{"compound": "Ra3TiAl10In2O23", "space_group": "P-1", "method": "ML-r²SCAN shifted to the HSE06 gap", "double refraction at long wavelengths": 0.0232}
{"compound": "BaAcFeF7", "space_group": "P21/c", "method": "ML-DFT-HSE06", "estimated lowest direct bandgap [eV]": 4.44}